Estimated by a model fitted to DFT

With estimated HSE06, we obtain for a pair made of Be in an interstitial position and a Te dopant on an As site in GaAs a complex binding energy (> 0 is attractive) for (Te_As–Be_i)³⁺ formed from Te_As⁺ + Be_i²⁺ of -0.81 eV.

Calculations on a pair made of H in an interstitial position and a Ga dopant on an O site in bixbyite In2O3 (space group Ia-3, no. 206) with estimated HSE06 yield a complex binding energy (> 0 is attractive) for neutral defects of 1.37 eV.

With estimated HSE06, we obtain for a pair made of a N-on-Al antisite defect and a Ga dopant on an Al site in AlN a complex binding energy (> 0 is attractive) for (Ga_Al–N_Al)⁺ formed from Ga_Al⁰ + N_Al⁺ of 0.1 eV.

Calculations on a pair made of a Sr dopant on a Ti site and a Sr dopant on a Ti site in anatase (TiO2) with ML-estimated HSE06 yield a complex binding energy (> 0 is attractive) for neutral defects of 0.76 eV.

With estimated HSE06, we obtain for Nb on Zr's site next to Zn on Zr's site in monoclinic ZrO2 (space group P21/c) a complex binding energy (> 0 is attractive) for (Nb_Zr–Zn_Zr)²⁺ formed from Nb_Zr⁺ + Zn_Zr⁺ of 0.07 eV.

Calculations on Hf on Ga's site next to interstitial vanadium (V, which isn't a vacancy) in wurtzite GaN (space group P63mc) with ML-HSE06 yield a complex binding energy (> 0 is attractive) for (Hf_Ga–vanadium_i)³⁺ formed from Hf_Ga⁺ + vanadium_i²⁺ of -0.79 eV.

With ML-HSE06, we obtain for a pair made of C in an interstitial position and a Cl dopant on a Te site in CdTe a complex binding energy (> 0 is attractive) for (Cl_Te–C_i)⁰ formed from Cl_Te⁺ + C_i⁰ + e⁻ of 0.67 eV.

Calculations on a pair made of K in an interstitial position and a substitutional Pt impurity in Ge with estimated HSE06 yield a complex binding energy (> 0 is attractive) for (Pt_Ge–K_i)⁺ formed from Pt_Ge⁰ + K_i⁺ of 0.29 eV.

Calculations on a pair made of a Ge dopant on a B site and a Be dopant on a B site in c-BAs with estimated HSE06 yield a complex binding energy (> 0 is attractive) for (Be_B–Ge_B)⁰ formed from Be_B⁻ + Ge_B⁺ of 0.44 eV.

Calculations on B on Zn's site next to P on Zn's site in ZnTe (space group F-43m) with ML-predicted HSE06 yield a complex binding energy (> 0 is attractive) for neutral defects of 1.69 eV.

Calculations on a pair made of interstitial C and a Pd dopant on a Si site in 4H-SiC (space group P63mc, no. 186) with ML-HSE06 yield a complex binding energy (> 0 is attractive) for (Pd_Si–C_i)⁺ formed from Pd_Si⁰ + C_i⁺ of 2.25 eV.

Calculations on a pair made of a Ca vacancy and a Mn dopant on a Ca site in CaF2 (space group Fm-3m, no. 225) with estimated HSE06 yield a complex binding energy (> 0 is attractive) for (Mn_Ca–V_Ca)²⁺ formed from Mn_Ca²⁺ + V_Ca⁰ of 0.54 eV.

With estimated HSE06, we obtain for Ti on Ge's site next to a vacancy of Ge in alpha-quartz GeO2 (space group P3121) a complex binding energy (> 0 is attractive) for (Ti_Ge–V_Ge)²⁻ formed from Ti_Ge⁰ + V_Ge²⁻ of 1.08 eV.

With ML-estimated HSE06, we obtain for Lu on Mo's site next to interstitial O in 2H-MoS2 (space group P63/mmc) a complex binding energy (> 0 is attractive) for (Lu_Mo–O_i)⁰ formed from Lu_Mo⁻ + O_i⁰ + h⁺ of 0.39 eV.

With surrogate HSE06, we obtain for Mg on Si's site next to interstitial Mn in beta-Si3N4 (space group P63/m) a complex binding energy (> 0 is attractive) for (Mg_Si–Mn_i)²⁻ formed from Mg_Si²⁻ + Mn_i⁰ of 0.45 eV.

Calculations on a pair made of K in an interstitial position and a substitutional Co impurity in C (space group Fd-3m, no. 227) with ML-estimated HSE06 yield a complex binding energy (> 0 is attractive) for (Co_C–K_i)⁺ formed from Co_C⁰ + K_i⁺ of 0.83 eV.

Calculations on a pair made of a B dopant on a Ga site and an Al dopant on a Ga site in monoclinic Ga2O3 with estimated HSE06 yield a complex binding energy (> 0 is attractive) for neutral defects of 0.01 eV.

Calculations on a pair made of F in an interstitial position and a Na dopant on a Zn site in ZnO with ML-estimated HSE06 yield a complex binding energy (> 0 is attractive) for (Na_Zn–F_i)⁰ formed from Na_Zn⁻ + F_i⁺ of 1.14 eV.

With surrogate HSE06, we obtain for a pair made of Na in an interstitial position and a Cd dopant on a Si site in α-quartz SiO2 (space group P3221, no. 154) a complex binding energy (> 0 is attractive) for (Cd_Si–Na_i)⁺ formed from Cd_Si⁰ + Na_i⁺ of 0.75 eV.

Calculations on S on P's site next to interstitial Li in zinc-blende InP (space group F-43m) with surrogate HSE06 yield a complex binding energy (> 0 is attractive) for (S_P–Li_i)²⁺ formed from S_P⁺ + Li_i⁺ of -0.44 eV.

With ML-estimated HSE06, we obtain for a pair made of an Y dopant on a Mg site and a Ca dopant on a Mg site in MgO a complex binding energy (> 0 is attractive) for Fermi level at the valence band maximum of -0.1 eV.

Calculations on a pair made of Li in an interstitial position and an O vacancy in α-Al2O3 (space group R-3c, no. 167) with estimated HSE06 yield a complex binding energy (> 0 is attractive) for Fermi level at the valence band maximum of -0.47 eV.

With surrogate HSE06, we obtain for a pair made of Cu in an interstitial position and Cr in an interstitial position in monoclinic HfO2 (space group P21/c, no. 14) a complex binding energy (> 0 is attractive) for neutral defects of 1 eV.

With estimated HSE06, we obtain for a pair made of F in an interstitial position and C in an interstitial position in zircon-type ZrSiO4 a complex binding energy (> 0 is attractive) for (C_i–F_i)³⁻ formed from C_i²⁻ + F_i⁻ of -0.14 eV.